| Compound | Symmetry | Case | Method | Remark | Result |
|---|---|---|---|---|---|
| Ag(111)/MgSiN2(100) (β-NaFeO2 type) interface | - | - | ML-r2SCAN+rVV10 | this method failed a lab check | work of separation 1.32 J/m² |
| NaCl-type AmAs | - | (111) facet | ML-r2SCAN+rVV10 | - | work function 3.21 eV |
| K2NaLiS2 | Ibam | - | ML-DFT (r2SCAN) | - | hole mass 2.54 m_e |
| CoSi(110) [P213]/InP(111)A [F-43m], coincidence cell 2 | - | - | ML-r2SCAN+rVV10 | this method failed a lab check | work of separation 1.77 J/m² |
| LaInO3–PbTiO3 heterointerface grown on PrScO3(001) | - | - | an ML model of a dielectric-dependent hybrid + SOC | this method failed a lab check | hole barrier from the first layer into the second -0.93 eV |
| Zn(0001)/NiSi2(110) (fluorite type) interface | - | - | ML-r2SCAN+rVV10 | this method failed a lab check | work of separation 1.37 J/m² |
| GeMn2Se12Ti3V3 | P1 | - | ML-DFT (r2SCAN) | - | hole mass 2.80 m_e |
| SrMnPb3O9 | P-6c2 | - | ML-r2SCAN+U | without LO-TO splitting | top optical phonon 642 cm-1 |
| HfP2S6 | P42/m | - | ML-DFT (r2SCAN) | - | static permittivity 8.7 |
| LaIr5/BeTe(001) contact | - | - | ML-DFT (r2SCAN) | - | interface energy -0.49 J/m² |
| amorphous La–W–O–N (18.9 at.% La, 14.2 at.% W, 58.9 at.% O and 8 at.% N) | - | - | ML-DFT (r2SCAN) | a learned potential made the glass | static dielectric constant 18.2 |
| Ge0.25Si0.75–Ge0.3125Si0.6875 heterointerface grown on Si(001) | - | - | ML-HSE06 + SOC | this method failed a lab check | electron barrier from the first layer into the second 0.02 eV |
| NaNbO3 | R-3c | (0001) surface, from the bulk band edges | ML-DFT (r2SCAN) | - | ionization energy 5.65 eV |
| Li4Cu2SbAsS8 | Pbcn | - | ML-DFT (r2SCAN) | - | predicted band gap 1.26 eV |
| Cd2HgS3 | I213 | H at an interstitial site | ML-r2SCAN+rVV10 with HSE06 band edges | further charges may be stable | transition level above valence band (+1/0) 1.59 eV |
| TlGa14AuSO22 | P-1 | - | ML-DFT (r2SCAN) | - | mean lattice thermal conductivity with one isotope of each element at 300 K by the Boltzmann equation in r2SCAN 1.91 W/(m K) |
| Al2SiTe | I-42d | - | ML-r2SCANh | without LO-TO splitting | top optical phonon 469 cm-1 |
| In0.5Al0.1875Ga0.3125As–Al0.875Ga0.125As0.375Sb0.625 heterointerface grown on Al0.9375Ga0.0625As(001) | - | - | ML-HSE06 + SOC | this method failed a lab check | electron barrier from the first layer into the second 0.32 eV |
| BeN6Si2Sr4 | F222 | (100) facet, from the bulk band edges | ML-DFT (r2SCAN) | - | ionization energy 2.62 eV |
| ordered Cs0.5Rb0.5GaO2 | C2 | - | ML-DFT (r2SCAN) | - | hole mass 5.4 m_e |
| CdRb2S2SeSnTe | P1 | - | ML-r2SCANh | - | static permittivity 8.4 |
| bismuth | R-3m | niobium dissolved at low concentration | ML-r2SCAN+rVV10 | - | heat of solution from its element 2.59 eV |
| Ag2AsBr5O | Imm2 | - | ML-hybrid DFT (HSE06) | - | electronic permittivity 4.18 |
| ScIn3S6 | P222 | S migration by the vacancy mechanism, charge: -2, path: the easiest | ML-r2SCAN+rVV10 on a learned potential's paths | - | migration barrier 0.90 eV |